# Output of a DFT surrogate for real and hypothetical materials (not first-principles results)

Calculations on GaAs/In0.1875Al0.8125P0.875Sb0.125 on a (001) GaAs substrate with ML-HSE06 with spin–orbit coupling (remark: this method failed a lab check) yield a valence band offset E_v(GaAs) − E_v(In0.1875Al0.8125P0.875Sb0.125) of 0.53 eV.
Calculations on the Zr5Si3/InP(110) interface with ML-r²SCAN with HSE06 band edges (remark: this method failed a lab check) yield a Schottky barrier to the conduction band of 0.32 eV.
With ML-hybrid DFT (HSE06), we obtain for La4CS3 in P2/c an estimated E_gap of 0.00 eV.
Calculations on Mg3Sn on amorphous ZrO2 with ML-DFT (r2SCAN) (remark: a learned potential made the glass; this method failed a lab check) yield an EWF of 3.48 eV.
With ML-r²SCAN with HSE06 band edges, we obtain for the Ni3Sn4/Si(111) interface (remark: this method failed a lab check) a Schottky barrier to the conduction band of 0.61 eV.
Calculations on ZnSc2GeN4 in I-42m with ML-DFT (r2SCAN) yield a lattice contribution to the thermal conductivity at room temperature (directional average, single isotope per element, r2SCAN + BTE) of 30.0 W m⁻¹ K⁻¹.
Calculations on calcium titanate in P4_2/mmc with ML-DFT (r2SCAN) yield a conduction-band effective mass of 0.72 m_0.
With ML-r²SCAN+rVV10, we obtain for Cu3(TeO3)2Cl2 in P1 an estimated E_gap of 1.12 eV.
Calculations on BeSiAs2 in F-43m with an ML model of an optimally tuned hybrid with spin-orbit coupling yield an estimated E_gap of 1.31 eV.
Calculations on As5CO8 in P4/mnc with ML-r²SCAN+U (remark: without LO-TO splitting) yield a highest optical phonon frequency at Γ of 1262 cm^-1.
Calculations on O migration by the vacancy mechanism in FeCoO3 in Pnma (charge: -2, path: the easiest) with ML-r²SCAN on a learned potential's paths yield a migration energy of 1.10 eV.
Calculations on crystalline MoTa on amorphous HfO2 with ML-DFT (r2SCAN) (remark: a learned potential made the glass; this method failed a lab check) yield an EWF of 3.89 eV.
Calculations on O vacancy in Lu2SiO5 in C2/c with ML-hybrid DFT (HSE06) (remark: further charges may be stable) yield a transition level ε(1+/0) measured from the VBM of 3.99 eV.
With ML-DFT (r2SCAN), we obtain for non-crystalline Y0.48Hf0.34Ta0.18O1.85 (remark: a learned potential made the glass) a total dielectric constant (electronic + ionic) of 19.6.
With ML-DFT (r2SCAN), we obtain for C8H4N2 in P2_1/c a static dielectric constant of 3.95.
With ML-PBE0, we obtain for Rb3VOSe3 in Pnma an enthalpy of formation of -1.48 eV/atom.